{"compound": "KRbMg2F6", "space_group": "Pnma", "system": "temperature: 300", "method": "ML-r²SCAN", "isotopically pure average lattice thermal conductivity at 300 K (r2SCAN, BTE) [W/m-K]": 2.7}
{"compound": "Al4TlIn3N8", "space_group": "P21", "method": "ML-r²SCAN", "isotopically pure average lattice thermal conductivity at 300 K (r2SCAN, BTE) [W/m-K]": 30}
{"compound": "SrZn8CdSe10", "space_group": "P3m1", "system": "at 300 K", "method": "ML-r²SCAN", "isotopically pure κ_ph [W/m-K]": 4}
{"compound": "La31SnO32Se8S16", "space_group": "Cm", "system": "at 300 K", "method": "ML-r²SCAN", "isotopically pure κ_ph [W/m-K]": 2.7}
{"compound": "CaZnCl4O16", "space_group": "R-3", "system": "300 K", "method": "ML-r2SCAN+rVV10", "isotopically pure κ_ph [W/m-K]": 1.1}
{"compound": "ZnCd7Si8N16", "space_group": "R-3m", "system": "300 K", "method": "ML-r²SCAN", "isotopically pure κ_ph [W/m-K]": 10}
{"compound": "YbInO3", "space_group": "Ibca", "system": "temperature: 300", "method": "ML-r²SCAN", "isotopically pure average lattice thermal conductivity at 300 K (r2SCAN, BTE) [W/m-K]": 9}
{"compound": "CuAlO2", "space_group": "I-42d", "system": "temperature: 300", "method": "ML-r²SCAN", "isotopically pure average lattice thermal conductivity at 300 K (r2SCAN, BTE) [W/m-K]": 2.3}